However they are worded, all statements below give machine-learned estimates of the named method's results, not calculations or measurements. Some random noise has been added.

The work of separation after relaxation obtained with ML-predicted r2SCAN for an interface holding a sheet density of 8.9e14 F atoms per cm² between Ir(111) and HfO₂(101) (tetragonal zirconia structure) (remark: not checked against measurements) is 1.6 J m⁻².
For Sn(100) on CoSi₂(111) (fluorite type) with S at a coverage of 1 ML trapped beneath the film (remark: not checked against measurements), ML-predicted r2SCAN gives the relaxed separation work as about 0.8 J m⁻².
In ML-predicted r2SCAN+rVV10, the interfacial work of separation associated with TiN(001) on NaCl(001) (rock salt type) with 1.3e15 atoms/cm² of O where the two meet (remark: this method failed a lab check: a work of adhesion's change between two substrates) is about 0.2 J m⁻².
Checked the ML-predicted r2SCAN+rVV10 relaxed interfacial work of separation for the Pd(001)/Sr-ended SrSnO₃(010) (orthorhombic perovskite type) interface after the addition of 10.7 atoms of N per square nanometre (remark: this method failed a lab check: a work of adhesion's change between two substrates) and got 0.3 J m⁻².
Property: interfacial work of separation; system: the Pt(001)/Pd-ended PdCoO₂(0001) (delafossite type) interface with 12.2 atoms of O per square nanometre (remark: not checked against measurements); ML-predicted r2SCAN value: about 2.5 J m⁻².
The ML-predicted r2SCAN prediction for the interfacial work of separation of the Ni(001)/TiN(001) (rock salt type) boundary decorated with Al at an areal density of 6.2 nm^-2 (remark: not checked against measurements) is about 1.5 J m⁻².
Within the ML-predicted r2SCAN approximation, the relaxed separation energy per unit area for a layer of Hf(0001) on a substrate of Mo-ended Mo₃Si(110) (A15 type) with H at a dose of 5.0e14 cm^-2 sandwiched between them (remark: not checked against measurements) takes the value 3.5 J m⁻².
In ML-predicted r2SCAN, the interfacial work of separation (both surfaces relaxed, impurity retained by the one that binds it more strongly) associated with an overlayer of Ag(001) on TiN(001) (rock salt type) with 11.2 atoms/nm² of B at the buried interface (remark: not checked against measurements) is 1.8 J m⁻².
In the case of the Mg(0001)/YSi(010) (CrB type) interface after the addition of a sheet density of 1.3e15 C atoms per cm² (remark: not checked against measurements), the separation energy per unit area (after relaxation, impurity kept on the side that minimizes the energy) from ML-predicted r2SCAN is 1.19 J m⁻².
The relaxed separation energy per unit area for Nb(110) in contact with LaScO₃(010) (orthorhombic perovskite type) across an interface containing 10.7 atoms/nm² of Zr (remark: not checked against measurements), according to ML-predicted r2SCAN, is about 2.2 J m⁻².
For the Pd(111)-on-La₂O₃(0001) (A-type sesquioxide type) interface carrying 11.2 S atoms per square nanometre (remark: not checked against measurements), the ML-predicted r2SCAN relaxed work of separation is 0.26 J m⁻².
Our ML-predicted r2SCAN+rVV10 estimate of the separation energy per unit area (after relaxation, impurity kept on the side that minimizes the energy) for an overlayer of Au(001) on SiO₂(101) (α-cristobalite structure) with 1/4 ML of C at the buried interface (remark: this method failed a lab check: a work of adhesion's change between two substrates) is about 0.49 J m⁻².
